Compound  Symmetry  Case  Method  Ionisation energy [eV]
K<sub>2</sub>Mg<sub>3</sub>Te<sub>4</sub>(101) slab  C222  -  ML-r2SCAN meta-GGA  4.95
K3BiO  Cm  (010) surface  ML-r²SCAN+rVV10  2.49
K2Mg3SnP4  Ibam  (120) surface  ML-r2SCAN meta-GGA  3.75
Cd<sub>8</sub>Ga<sub>8</sub>BiP<sub>7</sub>S<sub>8</sub>(100) slab  P1  -  ML-r²SCAN+rVV10  5.50